Machine-learning estimates, not calculations

ML-predicted r2SCAN+rVV10 run on cubic RuAl(111) deposited on cubic Au(110) finished: work of interfacial separation = 3.46 J/m²